Machine-learning estimates, not calculations

C on O's site next to Ga on O's site in beta-Ga2O3 (space group C2/m) was studied in ML-estimated HSE06 (remark: shallow levels aren't counted), where its transition level above valence band (+1/0) equals 3.3 eV.